Estimates from a network trained on simulations for possibly hypothetical materials (not calculations):

## amorphous zinc indium tin oxide (Zn0.53In0.4Sn0.07O1.27)
ML-r²SCAN+rVV10 results
remark: a learned potential made the glass
formation energy: -1.7 eV per atom

## ScZrTaO6 (space group P42nm, tetragonal), neutral missing O atom (v_O), O-rich growth conditions
ML-r²SCAN results
defect formation enthalpy ΔH_f: 6.9 eV

## CoSr3Ge4Te8 (space group R3m), (12-32) surface
ML-r²SCAN+rVV10 results
surface energy: 0.5 J/m2

## Er4BiS2Se (space group P2/m, monoclinic)
ML-r²SCAN+rVV10 results
remark: 4f levels left out
predicted energy band gap: 0.0 eV

## Sc7CoPdSeBr14 (space group P1, triclinic)
ML-r²SCAN+rVV10 results
bulk modulus K: 22 GPa

## GeIrO4 (space group Cmcm, orthorhombic), neutral missing O atom (v_O), O-rich growth conditions
ML-HSE results
defect formation enthalpy ΔH_f: 3.0 eV

## interface of β-Al0.75In0.5Ga0.75O3 with β-(Al0.75Ga0.25)2O3 on β-AlIn0.25Ga0.75O3(−201)
an ML model of a dielectric-dependent hybrid + SOC results
remark: this method failed a lab check
electron barrier from β-Al0.75In0.5Ga0.75O3 into β-Al1.5Ga0.5O3: 1.0 eV

## B2TeS2 (space group I4/m, tetragonal)
ML-r²SCAN+rVV10 results
G-modulus: 41 GPa

## Sr8ScZn3InGa3 (space group I4/mmm)
ML-r²SCAN+rVV10 results
bulk modulus K: 32 GPa

## MgZn26S27 (space group F-43m), Zn and Mg on each other's sites, charge: 0
ML-r²SCAN results
energy cost of swapping two nearby atoms: -0.2 eV

## CaAg6F8 (space group R-3, rhombohedral)
ML-r²SCAN results
predicted energy band gap: 1.2 eV

## Sr2PdZn3 (space group Pmm2, orthorhombic)
ML-r²SCAN results
free-carrier plasma frequency: 5.0 eV